Estimates from a network trained on simulations for known or invented materials (not calculations).

When the (10-17) surface of BeSnO3 in R3c is calculated with ML-r2SCAN, the tensile surface stress averaged over directions is 0.31 N/m.
We ran ML-r2SCAN on a (110)-oriented intermetallic NiPtCu surface in I4mm and found that its tensile surface stress averaged over directions is 2.32 N/m.
We ran ML-r2SCAN on a (100)-oriented CaTiGeO5 surface in C2/c and found that its tensile surface stress averaged over directions is 2.37 N/m.
We ran ML-r2SCAN on the (311) surface plane of BaIn2O4 (barium indium oxide) in Fd-3m and found that its tensile surface stress averaged over directions is 1.15 N/m.
We ran ML-r²SCAN+rVV10 on the (001) surface of Sr2Sb3 in P21/c and found that its tensile surface stress averaged over directions is 0.23 N/m.
When the (100) surface plane of Ti4CoP (titanium cobalt phosphide) in P4/mcc is calculated with ML-r2SCAN, the tensile surface stress averaged over directions is 1.12 N/m.
When a (101)-oriented intermetallic CaAuAl6 surface in P4/mmm is calculated with ML-r2SCAN, the tensile surface stress averaged over directions is 0.76 N/m.
We ran ML-r2SCAN on a (001)-oriented intermetallic TaBeY surface in Pnma and found that its tensile surface stress averaged over directions is 1.22 N/m.
We ran ML-r2SCAN on a (011)-oriented intermetallic Ni7CuMg8 surface in P-1 and found that its tensile surface stress averaged over directions is 1.22 N/m.
When the (103) surface plane of NaZnP (sodium zinc phosphide) in P4/nmm is calculated with ML-r2SCAN, the tensile surface stress averaged over directions is 0.45 N/m.
When the (001) surface plane of RaIn2S4 (radium indium sulfide) in Pnma is calculated with ML-r2SCAN, the tensile surface stress averaged over directions is 0.46 N/m.
When a (112)-oriented LaRh2B2Se surface in I4/mmm is calculated with ML-r2SCAN, the tensile surface stress averaged over directions is 1.52 N/m.
When a (110)-oriented intermetallic AgCo6Cu5 surface in Cmmm is calculated with ML-r2SCAN, the tensile surface stress averaged over directions is 1.52 N/m.
When the (010) surface of Ag2TeS in Cmc21 is calculated with ML-r²SCAN+rVV10, the tensile surface stress averaged over directions is 0.22 N/m.
We ran ML-r²SCAN+rVV10 on the (101) surface of MgTlTe2 in I-42d and found that its tensile surface stress averaged over directions is 0.45 N/m.
We ran ML-r²SCAN+rVV10 on a (10-12)-oriented Ge2Fe2S5 surface in P-3m1 and found that its tensile surface stress averaged over directions is 0.32 N/m.